# ML estimates for possibly hypothetical materials

When bilayer VPS3 is calculated with ML-r2SCAN+rVV10 (remark: this method failed a lab check), the work of separation is 0.264 J/m².
When K2O-doped Y2O3 glass (17 mol% K2O) is calculated with ML-r2SCAN meta-GGA (remark: a learned potential made the glass), the static dielectric constant is 16.2.
When the (110) surface of Ga7ScSb8 in F-43m is calculated with ML-r2SCAN+rVV10, the surface energy is 0.66 J/m².
When the a-ZrO2/crystalline Ta3HfN4 interface, with 2 interfacial O atoms per nm² is calculated with ML-r2SCAN meta-GGA (remark: a learned potential made the glass), the unrelaxed work of separation is 3.38 J/m².
We ran ML-r2SCAN meta-GGA on the a-HfSiO4/AlLa interface, with 7 interfacial O atoms per nm² (remark: a learned potential made the glass; this method failed a lab check) and found that its effective work function is 3.62 eV.
When an Al2LaBa3O8(11-1) slab in P2/c, #13 (from the bulk band edges) is calculated with ML-HSE06 hybrid DFT, the ionization energy is 5.49 eV.
We ran ML-r2SCAN+rVV10 on TbHg(100) [Pm-3m] deposited on VRh3(111) [Pm-3m] (remark: this method failed a lab check) and found that its work of separation is 3.97 J/m².
We ran ML-r2SCAN meta-GGA on CdPbO3 in R3c, #161 and found that its electron effective mass is 0.148 electron masses.
When BiHf2LaO7 in P21, #4 is calculated with ML-HSE06 hybrid DFT, the formation energy is -3.06 eV per atom.
When F-43m BeTe(111)B on P63mc ZnO(0001)A is calculated with ML-r2SCAN+rVV10 with HSE06 band edges, the valence offset (film less substrate) is 1.97 eV.
When the (10-11) surface of Y3Ag2Al7 in R-3m is calculated with ML-r2SCAN meta-GGA, the surface energy is 1.32 J/m².
When Sn9Ni6Fe3Hf in P63/mmc, #194 is calculated with ML-r2SCAN+D4, the bulk modulus is 122 GPa.